compound & space group & system & functional & remark & result \\
\hline
TlPrS2 & #166 & N incorporated on the S sublattice (N_S), in the growth that favours it most & ML-r2SCAN+rVV10 with HSE06 band edges & further charges may be stable & formation energy in the 0 charge state with the Fermi level at the valence band maximum 3.00 eV \\
VBiSbO4 & #221 & - & ML-r²SCAN & - & saturation magnetisation μ_0M_s 0.011 T \\
ordered GeTe0.2Se0.8 & #79 & (130) slab & ML-r2SCAN+rVV10 & - & predicted band gap energy at the crystal face 0.63 eV \\
Lu3P2S & Immm & - & ML-r²SCAN & - & longitudinal sound velocity v_L 4.95 km s⁻¹ \\